Estimates for ideal, clean interfaces

* P6/mmm YB2(10-11) on Pnma MgB4(001): ML-r2SCAN+rVV10 (remark: this method failed a lab check: work of separation) work of separation 2.5 J/m²
* BaB2Se6(001)/HfSe3(001): ML-r2SCAN+rVV10 work of separation 0.27 J/m²
* TaB(010)/cubic GaN(110): ML-r2SCAN+rVV10 (remark: this method failed a lab check: work of separation) work of separation 4.11 J/m²
* CoAl(110)/rock salt-type KBr(001) stack: ML-r2SCAN+rVV10 (remark: this method failed a lab check: a work of adhesion's change between two substrates) work of separation 0.33 J/m²
* Mg(0001) on TiAl-ended Ti3AlN(111) (antiperovskite structure): ML-r2SCAN+rVV10 (remark: this method has passed no lab check, and failed one on pairs that react) work of separation 2.19 J/m²
* MoN(10-11)/SrPd2(110): ML-r2SCAN+rVV10 work of separation 2.75 J/m²
* Pm-3m NdCd(111) on P63/mmc Co(0001): ML-r2SCAN+rVV10 work of separation 2.92 J/m²
* AlP(110)/SrS(100): ML-r2SCAN+rVV10 work of separation 0.45 J/m²